Estimates, from a fitted model

Columns: ML-estimated fundamental gap [electron volts]; ML-estimated heat of formation [eV/atom]; ML-estimated total thermal conductivity [W/(cm K)]; ML-estimated Hill shear modulus [GPa]; ML-estimated bulk modulus B [GPa]
Ge0.3Si0.7S2: 3.50, -0.72, 0.0360, 15.7, 24
Tl2InGaTe0.4Se3.6: 1.57, -0.58, 0.00370, 14.3, 26
BiSeI0.94Cl0.06: 1.30, -0.37, 0.0062, 11.3, 23
As6Ba12Ga2I15La6: 1.12, -1.7, 0.0059, 13.7, 28
ClK3S10Tb6: 2.73, -2.2, 0.0165, 25.4, 49
CsIrO2: 1.41, -1.1, 0.0431, 26.2, 58
Br4GdLi: 5.08, -2.0, 0.0085, 9.9, 24
In2Li2Se6Sn: 2.06, -0.8, 0.0175, 14.5, 28
ZnS0.14Se0.86 (F-43m): 2.67, -0.9, 0.061, 29.6, 66
In2FeS3.37Se0.63: 1.29, -0.69, 0.0208, 21.8, 49
Ba1.98Sr0.02InSbSe5: 1.93, -1.3, 0.0057, 19.7, 41
BaSrMgWO6: 3.52, -3.0, 0.0278, 77, 130
BaNb2V2O11: 2.09, -2.8, 0.0217, 37.2, 63
cubic Ir0.03Ru0.97Se2 (Pa-3): 0.84, -0.57, 0.097, 99, 160
CoNd2O6Si: 2.79, -3.2, 0.0288, 78, 170
RbSe4SiTb: 2.63, -1.4, 0.0092, 13.3, 24
Ir2S6Zn: 1.17, -0.52, 0.130, 54, 120
Co2LaO5: 0.96, -2.0, 0.0350, 58, 150
CaLa2O2S2: 3.67, -3.2, 0.0254, 40.5, 78
CsZn4In4.75Ga0.25Te12: 1.59, -0.53, 0.0100, 14.6, 26
TmTl9Te6: 0.48, -0.46, 0.00431, 14.4, 28
Ca2Cu0.03Cd0.97As2: 1.39, -1.0, 0.0154, 30.6, 51
CdNa5Nd3S12Si2: 3.12, -1.6, 0.0085, 22.2, 43
Na2Cd3S3.6O0.4: 2.58, -1.0, 0.0158, 17.2, 41
Br7Gd5O11Rb6Te2: 3.92, -2.5, 0.0083, 15.2, 32
B2CrO6Yb: 3.03, -2.9, 0.084, 81, 170
N11Sc3Zr6: 1.59, -1.9, 0.051, 131, 200
Cd0.82Ga0.18As0.8Te0.2: 0.59, -0.24, 0.0158, 23.2, 55
HgSe4Yb2: 1.38, -1.4, 0.0113, 18.4, 61
EuGe2K3O7: 3.38, -2.4, 0.0250, 28.2, 63
Al0.5Ga0.5P0.559Sb0.441: 1.70, -0.43, 0.118, 41.1, 73
Au2CdS2: 1.92, -0.28, 0.0111, 14.5, 56